Calculated results with some random noise added

* baddeleyite-type hafnia, defect pair of hafnium-site scandium and hafnium-site zirconium: approximate hybrid DFT (HSE06) association energy (positive = bound) for neutral defects 0.17 eV
* baddeleyite (zirconium dioxide), defect pair of oxygen-site fluorine and zirconium-site strontium: approximate hybrid DFT (HSE06) (remark: the host may rearrange around F_O–Sr_Zr(+2); the host may rearrange around Sr_Zr(+2)) association energy (positive = bound) for Fermi level at the host's own trapped hole's level 0.52 eV
* 3C-silicon carbide (No. 216), defect pair of silicon-site aluminum and carbon on the silicon site: approximate hybrid DFT (HSE06) association energy (positive = bound) for EF = Ev + Eg/2 0.03 eV
* wurtzite GaN (P63mc), C on Ga's site next to C on Ga's site: approximate hybrid DFT (HSE06) association energy (positive = bound) for C_Ga⁺ + C_Ga⁺ + e⁻ ⇌ (C_Ga–C_Ga)⁺ 1.85 eV